# ML estimates for real and hypothetical materials (not calculations)

[ML-r2SCAN+rVV10 with HSE06 band edges] RbH(100) (Fm-3m) on ZnGeF6(01-12) (R-3): barrier height for holes going from RbH to ZnGeF6 = 6.32 eV
[ML-HSE] trigonal manganese selenide (Mn5Se8) [P-3m1]: predicted energy band gap = 0.00 eV
[ML-r²SCAN] monoclinic radium hafnium oxide (Ra2Hf3O8) [C2/m], pair of Ra_Hf and Hf_Ra antisite defects, charge: 0: close anti-site pair energy = 3.72 eV
[ML-r²SCAN] monoclinic intermetallic Ti2Pd4Pt [C2/m]: formation enthalpy = -0.67 eV/atom